# A fitted model's guesses for materials that may not exist (not first-principles results)

Compound & Symmetry & Method & Result \\
\hline
single-layer BiOCl/TiC(100) interface & - & ML-r2SCAN+rVV10 & rigid work of separation 0.33 J/m2 \\
Zr$_{5}$Ni$_{4}$Mg & P4/m, no. 83 & ML-r²SCAN & bulk resistivity at room temperature 80 μΩ cm \\
Rb$_{3}$ReO$_{5}$ & P2$_{1}$2$_{1}$2$_{1}$, no. 19 & ML-r²SCAN & electron effective mass m* 9.4 m0 \\
LiSiSe$_{2}$ & P$\bar{1}$, no. 2 & ML-r²SCAN & hole eff. mass 1.08 m0 \\